Estimated by a model fitted to DFT

Pm-3n Nb3Ge(111) on Fm-3m Th(111) | ML-r2SCAN+rVV10 | work of separation (WoS) 3 J m-2
Ga (010) on Mo-terminated A15-type Mo<sub>3</sub>Si (001) | ML-r2SCAN+rVV10 (remark: this method has passed no lab check, and failed one on pairs that react) | interfacial cleavage energy 3.6 J m-2
hexagonal Ti (0001)/monoclinic Hf<sub>2</sub>Te (001) stack | ML-r2SCAN+rVV10 | work of separation (WoS) 2.5 J m-2
P-1 Nb2Se9(001) on P4/nmm SrHCl(001) | ML-r2SCAN+rVV10 | work of separation (WoS) 0.2 J m-2
monoclinic Ni<sub>5</sub>Ge<sub>3</sub> (110)/cubic YN (100) stack | ML-r2SCAN+rVV10 (remark: this method failed a lab check: work of separation) | work of separation (WoS) 1.9 J m-2
P63/mmc C(0001) on P21/m HfSe3(001) | ML-r2SCAN+rVV10 (remark: this method failed a lab check: work of separation) | work of separation (WoS) 0.3 J m-2
tetragonal Mo<sub>5</sub>Si<sub>3</sub> (110)/cubic Mg<sub>2</sub>Sn (110) stack | ML-r2SCAN+rVV10 (remark: this method failed a lab check: work of separation) | work of separation (WoS) 2.1 J m-2
Fm-3m YB12(110) on P6/mmm ScB2(10-11) | ML-r2SCAN+rVV10 | work of separation (WoS) 3.8 J m-2
fcc Au (110)/hexagonal Be (10-11) stack | ML-r2SCAN+rVV10 | work of separation (WoS) 3 J m-2
cubic ScPt<sub>3</sub> (111)/D0a TaNi<sub>3</sub> (001) stack | ML-r2SCAN+rVV10 | work of separation (WoS) 4.2 J m-2
P-3m1 TiTe2(0001) on C2/c BiO2(111) | ML-r2SCAN+rVV10 (remark: this method failed a lab check: work of separation) | work of separation (WoS) 0.6 J m-2
orthorhombic Y<sub>3</sub>Ge<sub>5</sub> (001)/hexagonal Al<sub>5</sub>C<sub>3</sub>N (0001) stack | ML-r2SCAN+rVV10 (remark: this method failed a lab check: work of separation) | work of separation (WoS) 0.9 J m-2
Al (001) on wurtzite-type AlN (10−10) | ML-r2SCAN+rVV10 (remark: this method failed its lab check) | interfacial cleavage energy 2.1 J m-2
cubic NiAl (111)/cubic GaP (111)A stack | ML-r2SCAN+rVV10 (remark: this method failed a lab check: work of separation) | work of separation (WoS) 3.1 J m-2
cubic NiAl (110)/orthorhombic Ag<sub>2</sub>O<sub>3</sub> (110) stack | ML-r2SCAN+rVV10 (remark: this method failed a lab check: work of separation) | work of separation (WoS) 5.9 J m-2
Sc (0001) on TaN (10−10) (tungsten carbide type) | ML-r2SCAN+rVV10 (remark: this method has passed no lab check, and failed one on pairs that react) | interfacial cleavage energy 3.9 J m-2
Pt (001) on sinoite-type Si<sub>2</sub>N<sub>2</sub>O (010) | ML-r2SCAN+rVV10 (remark: this method failed its lab check) | interfacial cleavage energy 2.3 J m-2
orthorhombic IrGe (011)/cubic SnTe (100) stack | ML-r2SCAN+rVV10 (remark: this method failed a lab check: work of separation) | work of separation (WoS) 1.3 J m-2
P63/mmc Nb2AlC(10-10) on Fm-3m LiH(100) | ML-r2SCAN+rVV10 (remark: this method failed a lab check: work of separation) | work of separation (WoS) 0.8 J m-2
orthorhombic IrGe (001)/orthorhombic LiC (011) stack | ML-r2SCAN+rVV10 (remark: this method failed a lab check: work of separation) | work of separation (WoS) 1.2 J m-2
TiSi<sub>2</sub> (001) [Fddd]/trigonal MgI<sub>2</sub> (0001) stack | ML-r2SCAN+rVV10 (remark: this method failed a lab check: work of separation) | work of separation (WoS) 0.3 J m-2
Fm-3m Cu(111) on P-3m1 CaMg2N2(10-11) | ML-r2SCAN+rVV10 (remark: this method failed a lab check: work of separation) | work of separation (WoS) 1.3 J m-2
Ag (001) on rhenium trioxide-type ReO<sub>3</sub> (110) | ML-r2SCAN+rVV10 (remark: this method has passed no lab check, and failed one on pairs that react) | interfacial cleavage energy 0.8 J m-2
orthorhombic BaB<sub>2</sub>Se<sub>6</sub> (001)/monoclinic HfSe<sub>3</sub> (001) stack | ML-r2SCAN+rVV10 | work of separation (WoS) 0.3 J m-2
P6222 TaGe2(0001) on R-3c NaNO3(0001) | ML-r2SCAN+rVV10 (remark: this method failed a lab check: work of separation) | work of separation (WoS) 1.8 J m-2
C15 ZrW<sub>2</sub> (110)/hexagonal Zr<sub>5</sub>Si<sub>3</sub> (10-10) stack | ML-r2SCAN+rVV10 | work of separation (WoS) 5.6 J m-2
CsCl-type TmTl (111)/tetragonal Ta<sub>2</sub>Si (112) stack | ML-r2SCAN+rVV10 | work of separation (WoS) 3.1 J m-2
P-31c Ti3O(0001) on Cmce Ga(001) | ML-r2SCAN+rVV10 | work of separation (WoS) 3.5 J m-2
orthorhombic Pd<sub>3</sub>B (001)/hexagonal Re (10-11) stack | ML-r2SCAN+rVV10 | work of separation (WoS) 4.6 J m-2
cubic C (100)/cubic Ba<sub>2</sub>MgWO<sub>6</sub> (100) stack | ML-r2SCAN+rVV10 | work of separation (WoS) 2.5 J m-2
P4/nmm BaZrN2(001) on P42/mnm TiO2(100) | ML-r2SCAN+rVV10 | work of separation (WoS) 0.7 J m-2
cubic TbHg (111)/tetragonal ZrH<sub>2</sub> (101) stack | ML-r2SCAN+rVV10 | work of separation (WoS) 2 J m-2